Neural-network predictions (not simulated directly).

compound	space group	case	method	remark	result
CoCu5Te7SCl8	No. 111	-	ML-DFT-HSE06	-	estimated band gap 0.93 eV
Rb3CaFe3F11	No. 12	-	ML-DFT-r2SCAN	-	estimated band gap 1.23 eV
amorphous Si0.09As0.54Te0.25Se0.12	-	-	ML-r2SCAN+D3	a learned potential made the glass	estimated gap without tail states 1.28 eV
amorphous Ge0.8Ga0.2O1.1 on monolayer MoTe2	-	-	ML-r2SCAN with hybrid band edges	a learned potential made the glass; this method failed a lab check	electron barrier 0.32 eV
CuW8N12	No. 149	neutral N vacancy (VN), under nitrogen-rich conditions	ML-DFT-r2SCAN	-	defect formation energy 1.27 eV
ZnSiAs2 (zinc silicon arsenide)	No. 122	Cr replacing Zn (CrZn), growth conditions giving the lowest defect formation energy	ML-r2SCAN with HSE06 band edges	further charges may be stable	formation energy with Fermi level in mid gap 1.00 eV
Ti2IrAuCu2In2	C2	-	ML-DFT-r2SCAN	-	shear modulus 37.9 GPa
C17H11Br2N3O	No. 2	-	ML-r2SCAN+rVV10	-	energy of formation 0.02 eV/atom
CsGaP2	No. 4	Ti interstitial defect (Ti_i)	an ML model of the study of a defect (r2SCAN+rVV10, against HSE06's band edges)	further charges may be stable	defect's formation energy in mid-gap, under the growth that favours it 3.09 eV
ZrNi2Si2 on 6H-SiC(000-1)	-	-	ML-r2SCAN with HSE06 band edges	this method failed a lab check	electron barrier 1.83 eV
Pmmn Ag3Sn(100) on F-43m ZnS(110)	-	-	ML-r2SCAN+rVV10	this method failed a lab check	work of separation 0.57 J/m²
amorphous Sn0.16As0.21Sb0.1S0.53	-	-	ML-DFT-r2SCAN	a learned potential made the glass	static dielectric constant 20.4
Nb10Co4SnS18	C2/m	-	ML-DFT-r2SCAN	-	shear modulus 48.3 GPa
C16H17AlClNS	P-1	-	ML-r2SCAN+rVV10	-	mean electron mass 6.6 m_e
Pt2Te3(0001) (R-3m)/AlSb(110) (F-43m) interface	-	-	ML-r2SCAN+rVV10 with HSE06 band edges	this method failed a lab check	electron barrier 1.04 eV
Ac4Sc4InNiS14	No. 216	-	ML-DFT-r2SCAN	without LO-TO splitting	top optical phonon 369 cm-1